Estimates, from a fitted model

compound | ML-estimated conductivity effective mass of electrons [m₀]
Ca0.1TePb0.9 is 0.075
Cu3Tl4O9 is 0.87
ITeCl is 0.63
K1.3Cs0.7S (space group Fm-3m) is 0.369
Na0.9K0.1PrTe2 is 0.459
KCdAs is 0.071
rhombohedral YCsTe2 (space group R-3m) is 0.489
trigonal Bi0.49Sb0.51SeBr (space group P3m1) is 0.329
Pb0.98Eu0.02Te is 0.057
Te0.2Sn0.8ICl is 0.71
CsCl0.3Br0.7 is 0.410
ZnIn2Te0.06Se3.94 is 0.143
ScBr3 is 3.85
AlP3H3N7 is 0.78
SrTiSn3Se9 is 0.67
Cs0.25Rb0.75Cl is 0.457